At the ML-r²SCAN+rVV10 level, ZnSnAs2(110) (I-42d)/ZrS3(001) (P21/m) shows a minimum interfacial distance of 3.25 angstrom.
At the ML-r²SCAN+rVV10 level, BaWO4(001) (I41/a)/AuBr(001) (P42/ncm) shows a minimum interfacial distance of 3.08 angstrom.
At the ML-r²SCAN+rVV10 level, HfSi2(010) (Cmcm)/CdCN2(01-12) (R-3m), lattice match 2 shows a minimum interfacial distance of 2.08 angstrom.
At the ML-r²SCAN+rVV10 level, P42/mnm RuO2(110) on I4/mmm Mn2Au(110) shows a minimum interfacial distance of 1.90 angstrom.
At the ML-r²SCAN+rVV10 level, R-3m NaTmS2(10-14) on Fm-3m BaO(100) shows a minimum interfacial distance of 2.21 angstrom.
At the ML-r²SCAN+rVV10 level, P63mc AlN(10-10) on P-3m1 BaMg2As2(0001) shows a minimum interfacial distance of 2.08 angstrom.
At the ML-r²SCAN+rVV10 level, CoF2(100) (P42/mnm)/BeTe(110) (F-43m) shows a minimum interfacial distance of 1.51 angstrom.
According to ML-r²SCAN+rVV10, NdMg2(111) (Fd-3m)/La2Si2O7(011) (P21/c) has a minimum interfacial distance of 2.12 angstrom.
At the ML-r²SCAN+rVV10 level, R-3m PdCoO2(0001) on P-3m1 La2O2Se(0001) shows a minimum interfacial distance of 2.04 angstrom.
At the ML-r²SCAN+rVV10 level, HfZrO4(001) (P21) [ferroelectric hafnia (100)]/PbTiO3(100) (P4mm) shows a minimum interfacial distance of 1.92 angstrom.
According to ML-r²SCAN+rVV10, ScRh3(110) (Pm-3m)/Cu(111) (Fm-3m), lattice match 3 has a minimum interfacial distance of 2.42 angstrom.
At the ML-r²SCAN+rVV10 level, AlGaN2(110) (Pmc21) [wurtzite (10-10)]/SrN6(001) (Fddd) shows a minimum interfacial distance of 1.96 angstrom.
According to ML-r²SCAN+rVV10, FeNi3(110) (Pm-3m)/MoN(11-20) (P63mc) has a minimum interfacial distance of 1.89 angstrom.
At the ML-r²SCAN+rVV10 level, Pnma CaTiO3(100) on R-3c Al2O3(01-12), fit 2 shows a minimum interfacial distance of 1.80 angstrom.
At the ML-r²SCAN+rVV10 level, I41/amd Mo2N(101) on Fm-3m LaN(100) shows a minimum interfacial distance of 1.97 angstrom.
At the ML-r²SCAN+rVV10 level, AuSn4(001) (Ccce)/Pd(111) (Fm-3m) shows a minimum interfacial distance of 2.57 angstrom.